Predictions of a model fitted to DFT for known or invented materials:

## BaTiO3/SrSn0.75Zr0.25O3, coherently strained to (001)-oriented Sr0.5Pb0.5Hf0.75Ge0.25O3
an ML model of a dielectric-dependent hybrid + spin-orbit coupling results
remark: this method failed a lab check
valence band offset (BaTiO3 relative to SrZr0.25Sn0.75O3): 0.99 eV

## Ag(111) on Ta2C(01−11) (anti-CdI2 structure)
ML-r²SCAN+rVV10 results
remark: this method failed a lab check
ideal work of separation (W_sep): 2.48 J m-2

## ZrGe/AlAs(001) interface
ML-r²SCAN with HSE06 band edges results
remark: this method failed a lab check
n-SBH: 0.73 eV

## amorphous Zn37Ge17Te46
ML-r²SCAN+rVV10 results
remark: a learned potential made the glass
elastic modulus: 36.8 GPa

## a-B0.63Si0.28P0.09Ox
ML-r²SCAN+rVV10 results
remark: a learned potential made the glass
elastic modulus: 35.7 GPa

## Pd with Mn in solid solution (900 K)
ML-r²SCAN results
ΔG_seg at grain boundaries: -0.01 eV

## Co(0001) on Ga2O3(01−12) (corundum structure)
ML-r²SCAN+rVV10 with HSE06 band edges results
n-SBH: 1.41 eV

## Cs2N4O3 (R3m)
ML-r²SCAN+rVV10 results
effective hole mass: 17.8 m₀

## VInZnO4 (C2/m)
ML-r²SCAN+U+rVV10 results
effective hole mass: 6.2 m₀

## MgSc2Ta (I-4m2), (1 1 2) surface plane
ML-r²SCAN results
E_surf: 1.37 J m-2

## a-Se0.56As0.21Ge0.12Si0.11
ML-HSE results
remark: a learned potential made the glass
predicted E_gap (excl. tail states): 2.30 eV

## CoBeTe2 (I-42d), Ta on Te's site
ML-HSE results
remark: further charges may be stable
charge-state transition level (−1/0) referenced to the VBM: 0.95 eV